Predictions of a model fitted to DFT for materials that may not exist.

Task: estimate the ML-r2SCAN result for a neutral missing barium atom in Ba₃NiRh₂ (P4/mmm, no. 123) (Ba-rich).
Answer: E_f 1.78 eV

Q: What does ML-HSE06 give for Ba₁₆Ag₁₅Sb₁₅PH (Amm2, no. 38)?
A: The predicted band gap is 0.30 eV.